Calculated results with some random noise added

{"formula": "m-HfO2", "case": "La_Hf-Li_i pair", "xc": "approximate HSE06", "binding energy of the pair in charge state 0 [eV]": 0.11}